Rough figures, taken from calculations and perturbed at random.

With exchange and correlation described by approximate r²SCAN+rVV10 with HSE06 band edges, the conduction band offset of PtS2 with respect to MoSTe for a PtS2/MoSTe heterobilayer is -0.91 eV.
For a Sn_Si-Cu_i pair in α-quartz silica, the approximate DFT-HSE06 binding energy of the complex for neutral defects (positive = bound) is about 2.43 eV.
As for an Al_La-Ge_La pair in hexagonal lanthanum oxide, the binding energy of the complex for Al_La⁰ + Ge_La⁻ → (Al_La-Ge_La)⁻ (positive = bound) with approximate DFT-HSE06 comes out at about 0.37 eV.
In approximate DFT-r2SCAN, the E(d = 4.7 Å) − E(nearest pair) for q = +2 (lowest found) associated with a Se_As-Sn_Ga pair in zinc blende gallium arsenide (F-43m) is about -0.1 eV.
We consider Au_i diffusion in orthorhombic yttrium fluoride (singly negative), for which the approximate DFT-HSE06 3D migration barrier is 0.85 eV.
What does approximate r²SCAN (VASP, grain ang: 14, mesh ang: 42, relaxed ang: 9) give for the segregation energy normalised per defect of a Σ11(113) grain boundary in cobalt with phosphorus replacing the host atom at the most spacious site? about -0.14 eV.
Result for Si_i diffusion in ordered crystalline IGZO (net charge +4) (remark: In r2SCAN a form with the displaced host atom further from the guest, or the host further rearranged, lies up to 0.4 eV below the lowest compact form), approximate DFT-r2SCAN level, migration energy along [0 1 0]: 2.0 eV.
For a-Ti0.33Si0.67/Si interface model 1 with As_Si in plane 3 (site 1, 4 Si in the first shell), the E_seg relative to the bulk expected from approximate r²SCAN (VASP, relaxed, force limit: 0.01) is -0.88 eV.
Approximate PBE0 puts the trap level Et − Ev (2-/4-) for Ge on Si's site next to a vacancy of Si in α-quartz SiO2 (P3221) (remark: Ge_Si–v_Si(-2) can rearrange into a lower defect; Ge_Si–v_Si(-2) may not be converged; Ge_Si–v_Si(-4) has rearranged away from the named sites; Ge_Si–v_Si(-4) may not be converged; Ge_Si–v_Si can rearrange into a lower defect) at 6.12 eV.
With the approximate DFT-r2SCAN functional, the trap level Et − Ev (-/2-) for a Ga_Sb-Zn_Ga pair in zinc blende gallium antimonide (F-43m) works out to 0.12 eV.
The approximate HSE06 (VASP, unrelaxed) change in n-type Schottky barrier height for the Al dopant occupying Si site 1 in layer 4 of an amorphous Ti0.50(Si,Ge)0.50 contact to Si0.5Ge0.5 (1 Ge and 3 Si nearest neighbors, sample 3) is 0.71 eV.
Q: What is the approximate DFT-r2SCAN 3D migration barrier for N migration by the vacancy mechanism in SiC (F-43m, 3C, on Si's site, paired with a vacancy of Si, charge -1, unpaired electrons: 2)? A: 5.78 eV.
For B for Ge in the film (site 3, with 5 Ti, 1 Ge and 1 Si as neighbours) at a contact of amorphous Ti0.50(Si,Ge)0.50 on Si0.5Ge0.5, sample 13, the approximate HSE06 (VASP, unrelaxed, k points: 2) change in n-type Schottky barrier height is about -0.10 eV.
At the approximate r²SCAN (VASP, on a learned potential's structure, mesh ang: 32) level, the segregation energy normalised per defect for the Cu Σ5(310) grain boundary with S at interstitial site 1 is -0.64 eV.
We consider a Zn_Ga-Va_O pair in β-gallium oxide, for which the approximate DFT-HSE06 binding energy of the complex for neutral defects (positive = bound) is 1.34 eV.
Here the segregation energy relative to bulk silicon for a substitutional Al impurity (Ge or Si site) at the Si0.75Ge0.25-on-Si(001) interface (2D concentration of 0.84×10¹⁴ atoms per cm²) (remark: the alloy is an ordered stand-in) is given by approximate DFT-r2SCAN as -0.14 eV.
For vacancy-assisted diffusion of substitutional W on Rh sites in fcc rhodium, the approximate DFT-r2SCAN formation energy of a vacancy is 2.0 eV.
Based on approximate DFT-r2SCAN, the Ea for diffusion for vacancy-assisted diffusion of substitutional Ru on Ti sites in hcp titanium is estimated at 2.60 eV.
